Estimated by a model fitted to DFT

formula & symmetry & case & functional & remark & result \\
\hline
4H-SiC & - & W in interstitial configuration [+2] & ML-r2SCAN & - & kinetic barrier to long-range diffusion 2.36 eV \\
monoclinic HfO2 & P21/c & C on Hf's site next to Nb on Hf's site & ML-predicted HSE06 & shallow levels aren't counted & transition level above valence band (+4/+3) 0.07 eV \\